# ML estimates for possibly hypothetical materials (not simulated directly)

formula & symmetry & case & functional & formation energy [eV] \\
\hline
NaSc4N3 & R-3m & neutral N vacancy, N-rich & ML-r2SCAN & 4.62 \\
CaMgTi2O6 & C2/c, No. 15 & neutral vacant titanium site, at the Ti-rich extreme & ML-r2SCAN & 13.45 \\